Surrogate-model predictions

alpha-Al2O3 in R-3c, vacancy of Al next to interstitial Ni; estimated HSE06 (remark: shallow levels aren't counted); -2/-3 thermodynamic level (from VBM) 6.08 eV
monoclinic HfO2, single Lu atom replacing Hf and substitutional Be on the Hf site on neighbouring sites; ML-predicted HSE06 (remark: shallow levels aren't counted); position of the -1/-3 level above the VBM 1.87 eV
monoclinic ZrO2 in P21/c, complex of one Li atom in an interstitial position and the Zn-on-Zr substitution at nearest-neighbour separation; surrogate HSE06 (remark: shallow levels aren't counted); transition level above valence band (+1/0) 0.97 eV
wurtzite AlN in P63mc, nearest-neighbor pair of a W atom occupying an Al site and Mn in place of one Al atom; ML-HSE06 (remark: shallow levels aren't counted); transition level above valence band (+3/+2) 0.8 eV
4H-SiC, Cl on Si's site next to Se on C's site; surrogate HSE06 (remark: shallow levels aren't counted); transition level above valence band (+1/0) 2.11 eV
Hf0.5Zr0.5O2 in hafnia's polar orthorhombic form, with Hf and Zr in alternate (001) planes, Re atom occupying a Hf site next to Si on the Hf site; ML-predicted HSE06 (remark: shallow levels aren't counted); transition level for -1/-2 relative to the VBM 4.79 eV
α-quartz SiO2, 1NN complex of substitutional N on the O site with an extra O atom between lattice sites; surrogate HSE06 (remark: shallow levels aren't counted); transition level above valence band (0/-1) 3.78 eV
diamond cubic Si in Fd-3m, interstitial H next to interstitial vanadium (V, which isn't a vacancy); surrogate HSE06 (remark: shallow levels aren't counted); (+1/0) thermodynamic transition level above the valence band edge 0.65 eV
zinc-blende SiGe, Ta on Ge's site next to a vacancy of Si, an ordered alloy; ML-predicted HSE06 (remark: shallow levels aren't counted); -1/-2 level, VBM-referenced 0.83 eV
rhombohedral LaAlO3 in R-3c, substitutional Mo on the La site adjacent to Nb occupying one Al site; surrogate HSE06 (remark: shallow levels aren't counted); energy of the -1/-2 transition above the valence band top 4.94 eV
wurtzite GaN, extra Ga atom between lattice sites as a nearest neighbour of substitutional Ga on the N site; estimated HSE06 (remark: shallow levels aren't counted); +1/-1 thermodynamic level (from VBM) 2.93 eV